Learned estimates of DFT results for real and hypothetical materials (not simulated directly)

When CsErMgSe3 (cesium erbium magnesium selenide) (R-3m, no. 166) is calculated with ML-DFT (r2SCAN), the hole effective mass is 0.87 mₑ.
We ran ML-r2SCAN+rVV10 with HSE06 band edges on a Ge-on-Pb antisite in SrGe9Pb2S12 (Pm, no. 6) (Δμ at the growth limit of lowest defect ΔH_f) (remark: further charges may be stable) and found that its energy of defect formation with the Fermi level at the gap centre is 0.07 eV.